| Compound | Theory | Remark | Young's modulus [GPa] |
|---|---|---|---|
| amorphous Zn54Pd46 | ML-r2SCAN meta-GGA | a learned potential made the glass; the modulus is about 15% above a fully relaxed glass's | 84 |
| Zr₃₅.₅Ba₄.₈O₂₇.₅N₃₂.₂ glass | ML-r2SCAN+rVV10 | a learned potential made the glass | 123 |
| Nb₁₇.₁Ti₁₃.₄O₆₉.₅ glass | ML-r2SCAN+rVV10 | a learned potential made the glass | 87 |
| niobium-calcium-nitrogen glass (17 at.% Nb, 4 at.% Ca and 79 at.% N) | ML-r2SCAN meta-GGA | a learned potential made the glass; the modulus is about 15% above a fully relaxed glass's | 62 |
| Bi₂₆.₈La₁₃.₂O₆₀ glass | ML-r2SCAN+rVV10 | a learned potential made the glass | 45.7 |
| copper-zirconium glass (69 at.% Cu and 31 at.% Zr) | ML-r2SCAN meta-GGA | a learned potential made the glass; the modulus is about 15% above a fully relaxed glass's | 90 |
| amorphous W76La24 oxynitride with 6% N | ML-r2SCAN+rVV10 | a learned potential made the glass | 45.1 |
| amorphous Ca52As15Se27S6 | ML-r2SCAN+rVV10 | a learned potential made the glass | 41.7 |
| indium-germanium-selenium glass (9 at.% In, 3 at.% Ge and 88 at.% Se) | ML-r2SCAN+rVV10 | a learned potential made the glass | 15.3 |
| Ta₂₅.₈Y₃.₉O₇₀.₃ glass | ML-r2SCAN+rVV10 | a learned potential made the glass | 92 |
| amorphous H62B24N14 at 2.944 g/cm³ | ML-r2SCAN+rVV10 | a learned potential made the glass | 488 |
| Hf₁₈.₆Si₉.₆La₆.₂O₆₅.₆ glass | ML-r2SCAN+rVV10 | a learned potential made the glass | 106 |
| amorphous Si49Al39Zr12 oxynitride with 21% N | ML-r2SCAN+rVV10 | a learned potential made the glass | 128 |
| amorphous Ta47Pb38Ti15 oxide | ML-r2SCAN+rVV10 | a learned potential made the glass | 57 |
| Sr₂₆Ta₁₁.₄Bi₃.₃O₅₉.₃ glass | ML-r2SCAN+rVV10 | a learned potential made the glass | 59 |
| amorphous In44Zn30Sn26 oxide | ML-r2SCAN+rVV10 | a learned potential made the glass | 110 |
| amorphous Ca69Ti21Cu10 | ML-r2SCAN meta-GGA | a learned potential made the glass; the modulus is about 15% above a fully relaxed glass's | 21.4 |
| amorphous Si10Pb12Se73S5 | ML-r2SCAN+rVV10 | a learned potential made the glass | 14.7 |
| Si₀.₂₁₈B₀.₇₂₄C₀.₀₅₇:H glass (13 at.% H, 1.872 g/cc) | ML-r2SCAN+rVV10 | a learned potential made the glass | 129 |
| Al₂₂.₄Si₁₆.₇B₁.₆O₃₉.₁N₂₀.₂ glass | ML-r2SCAN+rVV10 | a learned potential made the glass | 159 |
| amorphous Y95Cu5 oxynitride with 77% N | ML-r2SCAN+rVV10 | a learned potential made the glass | 99 |
| cobalt-phosphorus glass (86 at.% Co and 14 at.% P) | ML-r2SCAN meta-GGA | a learned potential made the glass; the modulus is about 15% above a fully relaxed glass's | 159 |
| amorphous Fe50B33Ni13Mo4 | ML-r2SCAN meta-GGA | a learned potential made the glass; the modulus is about 15% above a fully relaxed glass's | 200 |
| amorphous Fe67Mo26Ta7 | ML-r2SCAN meta-GGA | a learned potential made the glass; the modulus is about 15% above a fully relaxed glass's | 152 |